Learned estimates of DFT results for materials that may not exist (not first-principles results):

Task: estimate the ML-r2SCAN result for MgN2H6Br2 [Pnma] (remark: without LO-TO splitting).
Answer: top zone-centre optical mode 3637 cm⁻¹

Q: What does ML-r2SCAN give for BiScMg4Y4Nd2O16 [R3] (remark: without LO-TO splitting)?
A: The top zone-centre optical mode is 650 cm⁻¹.

Task: estimate the ML-HSE06+D3 result for MgCu2SiTe4 [I-42m] (remark: without LO-TO splitting).
Answer: top zone-centre optical mode 368 cm⁻¹

Q: What does ML-r2SCAN give for HgCuCd2As4O14 [P-1] (remark: without LO-TO splitting)?
A: The top zone-centre optical mode is 902 cm⁻¹.

Q: What does ML-r2SCAN give for V5K3O14 [P31m] (remark: without LO-TO splitting)?
A: The top zone-centre optical mode is 1033 cm⁻¹.

Task: estimate the ML-r2SCAN+rVV10 result for HgC4N3H5Br2 [P21/m] (remark: without LO-TO splitting).
Answer: top zone-centre optical mode 3475 cm⁻¹

Task: estimate the ML-r2SCAN+rVV10 result for Bi2SrO4 [R-3m] (remark: without LO-TO splitting).
Answer: top zone-centre optical mode 672 cm⁻¹

Task: estimate the ML-r2SCAN+U result for Ni9Li4O11 [R-3m] (remark: without LO-TO splitting).
Answer: top zone-centre optical mode 601 cm⁻¹

Q: What does ML-r2SCAN give for huntite-type YbAl3B4O12 (remark: without LO-TO splitting)?
A: The top zone-centre optical mode is 1360 cm⁻¹.

Q: What does ML-r2SCAN+rVV10 give for K2BeSnSe4 [I-42m] (remark: without LO-TO splitting)?
A: The top zone-centre optical mode is 455 cm⁻¹.

Q: What does ML-r2SCAN give for Rb2MoSnS4 [Pc] (remark: without LO-TO splitting)?
A: The top zone-centre optical mode is 419 cm⁻¹.

Task: estimate the ML-r2SCANh result for Al3YBaSiO3N4 [P63mc] (remark: without LO-TO splitting).
Answer: top zone-centre optical mode 980 cm⁻¹

Task: estimate the ML-r2SCAN+rVV10 result for Rh2BiCuSr2Se5 [Pmm2] (remark: without LO-TO splitting).
Answer: top zone-centre optical mode 243 cm⁻¹

Q: What does ML-r2SCAN+U give for NiVRb4F8 [P-1] (remark: without LO-TO splitting)?
A: The top zone-centre optical mode is 476 cm⁻¹.

Task: estimate the ML-r2SCAN result for Cs2LiLaAl2O6 [I-4] (remark: without LO-TO splitting).
Answer: top zone-centre optical mode 798 cm⁻¹

Task: estimate the ML-r2SCAN+U result for Mo2BiF11 [P21/c] (remark: without LO-TO splitting).
Answer: top zone-centre optical mode 673 cm⁻¹

Q: What does ML-r2SCAN give for Ni3FeGe [C2/c] (remark: without LO-TO splitting)?
A: The top zone-centre optical mode is 286 cm⁻¹.

Task: estimate the ML-r2SCAN result for Ni6Zn3Sr4Ba2O15 [P-1] (remark: without LO-TO splitting).
Answer: top zone-centre optical mode 678 cm⁻¹

Q: What does ML-r2SCAN give for Zn2In3GaGe2Sb4P4 [P21] (remark: without LO-TO splitting)?
A: The top zone-centre optical mode is 341 cm⁻¹.

Q: What does ML-r2SCAN give for Ag2MgSiSe4 [P1] (remark: without LO-TO splitting)?
A: The top zone-centre optical mode is 415 cm⁻¹.

Q: What does ML-r2SCAN give for V4ZrBa3O12 [Cm] (remark: without LO-TO splitting)?
A: The top zone-centre optical mode is 755 cm⁻¹.

Q: What does ML-r2SCAN give for CrAl6Mg4La2O21 [P-31c] (remark: without LO-TO splitting)?
A: The top zone-centre optical mode is 839 cm⁻¹.

Task: estimate the ML-r2SCAN+U result for NiY4Te [Pnma] (remark: without LO-TO splitting).
Answer: top zone-centre optical mode 194 cm⁻¹

Task: estimate the ML-r2SCAN result for Fe2Ge2O7 [Fd-3m] (remark: without LO-TO splitting).
Answer: top zone-centre optical mode 820 cm⁻¹

Task: estimate the ML-r2SCANh result for SnPb2C2NO9 [P3221] (remark: without LO-TO splitting).
Answer: top zone-centre optical mode 1669 cm⁻¹

Q: What does ML-HSE06 give for MnSrOSe [P21/m] (remark: without LO-TO splitting)?
A: The top zone-centre optical mode is 619 cm⁻¹.

Q: What does ML-r2SCAN give for Y7Ge6Te3N13 [P4/mmm] (remark: without LO-TO splitting)?
A: The top zone-centre optical mode is 885 cm⁻¹.

Task: estimate the ML-r2SCAN result for Ca2LaBiO6 [R-3] (remark: without LO-TO splitting).
Answer: top zone-centre optical mode 625 cm⁻¹

Q: What does ML-r2SCAN give for Li2RuNbO6 [Pc] (remark: without LO-TO splitting)?
A: The top zone-centre optical mode is 834 cm⁻¹.

Task: estimate the ML-r2SCAN0 result for Ca2SiO4 [Pnma] (remark: without LO-TO splitting).
Answer: top zone-centre optical mode 975 cm⁻¹

Task: estimate the ML-r2SCAN result for C24H28Ni2 [P-1] (remark: without LO-TO splitting).
Answer: top zone-centre optical mode 3153 cm⁻¹

Q: What does ML-r2SCAN give for CuZnSc2TeSO2 [R-3m] (remark: without LO-TO splitting)?
A: The top zone-centre optical mode is 519 cm⁻¹.